{"compound": "V3Si on 4H-SiC(0001)", "method": "ML-r²SCAN with HSE06 band edges", "remark": "this method failed a lab check", "Schottky barrier height for electrons [eV]": 0.93}
{"compound": "solid solution of vanadium in iridium at a temperature of 850 K", "method": "ML-r²SCAN", "Gibbs energy of GB segregation [eV]": -0.13}
{"compound": "SrxPb1−xSnO3 (x = 0.5)/BiGaxIn1−xO3 (x = 0.5) interface, pseudomorphic on LaInO3(001)", "method": "an ML model of a dielectric-dependent hybrid + spin-orbit coupling", "remark": "this method failed a lab check", "valence band offset ΔE_v (positive if lower in BiGa0.5In0.5O3) [eV]": -0.35}
{"compound": "Al4N5H3", "space_group": "#143", "system": "V(N)", "method": "ML-DD-RSH-CAM", "remark": "further charges may be stable", "(1+/0) level relative to the valence band maximum [eV]": 4.81}
{"compound": "Sb", "space_group": "R-3m", "system": "dilute Ge solute", "method": "ML-r²SCAN+rVV10", "solution energy relative to the elemental solute [eV]": 0.27}
{"compound": "Sr6Te3Se2S", "space_group": "C2/m", "system": "at 300 K", "method": "ML-r²SCAN+rVV10", "k_L (no isotope scattering) [W/m-K]": 5.0}
{"compound": "Au3Cu contact to indium arsenide (100)", "method": "ML-r²SCAN", "interfacial energy γ [J m-2]": 0.56}
{"compound": "NdNi2Si2(110)", "space_group": "#139", "method": "ML-r²SCAN+rVV10", "WF [eV]": 3.90}
{"compound": "amorphous SiO2–HfO2 dielectric stack incorporating a layer of Zr–Sc–O with cation fractions of 75% Zr and 25% Sc", "method": "ML-r²SCAN", "remark": "a learned potential made the glass; this method failed a lab check; the HfO2 is largely crystalline", "ΔV_th [V]": -0.087}
{"compound": "Y4AlTe3", "space_group": "Pm-3m", "system": "(100) surface", "method": "ML-RPBE", "Cl adsorption energy (RPBE) [eV]": -1.91}
{"compound": "TiAgAu4", "space_group": "#47", "method": "ML-r²SCAN", "ω_p [eV]": 4.64}
{"compound": "amorphous Mg56Ge28Zr16 oxide", "method": "ML-r²SCAN+rVV10", "remark": "a learned potential made the glass", "Young's modulus (Y) [GPa]": 115}